Estimated by a model fitted to DFT

{"compound": "Fm-3m GdSb(100) on P4/nbm BaAl2Te4(100)", "method": "estimated r²SCAN+rVV10", "remark": "this method failed a lab check: work of separation", "work of separation [J/m²]": 0.4}
{"compound": "P4/mmm MnPd (001) covered by I-4 Ni3P (110)", "method": "estimated r²SCAN+rVV10", "work of separation [J/m²]": 3.3}
{"compound": "Im-3m Na(111) on P-6m2 WN(10-10)", "method": "estimated r²SCAN+rVV10", "work of separation [J/m²]": 1.2}
{"compound": "P6_3/m Ti3Se4 (10-10) covered by I4/mcm TiSb2 (112)", "method": "estimated r²SCAN+rVV10", "work of separation [J/m²]": 1.4}
{"compound": "Fm-3m Th(111) on I4/mcm CuAl2(101)", "method": "estimated r²SCAN+rVV10", "work of separation [J/m²]": 2.7}
{"compound": "Cmc2_1 ZrGeTe4 (010) covered by Fm-3m Pt (100)", "method": "estimated r²SCAN+rVV10", "remark": "this method failed a lab check: work of separation", "work of separation [J/m²]": 1.4}
{"compound": "Cmcm Nb2B3 (111) covered by P6_3/mmc Hf (0001)", "method": "estimated r²SCAN+rVV10", "work of separation [J/m²]": 4.2}
{"compound": "Fddd TiGe2 (010) covered by Cmcm CaTi2O4 (001)", "method": "estimated r²SCAN+rVV10", "work of separation [J/m²]": 1.4}
{"compound": "Pnma NdBO3 (100) covered by Pnnm NiSb2 (010)", "method": "estimated r²SCAN+rVV10", "remark": "this method failed a lab check: work of separation", "work of separation [J/m²]": 0.7}
{"compound": "Pm-3m HoTl(110) on P42/mnm RuO2(101)", "method": "estimated r²SCAN+rVV10", "work of separation [J/m²]": 3.5}
{"compound": "Pm-3m NiAl(110) on Fd-3m TiW(110) [bcc (110)]", "method": "estimated r²SCAN+rVV10", "work of separation [J/m²]": 4}
{"compound": "Cmcm NiB(111) on P4/nmm BiOCl(001)", "method": "estimated r²SCAN+rVV10", "remark": "this method failed a lab check: work of separation", "work of separation [J/m²]": 0.3}